| formula | space group | functional | average volume per atom [Å^3/atom] |
|---|---|---|---|
| In2Mo3O12 | Pbcn | ML-DFT-r2SCAN | 18 |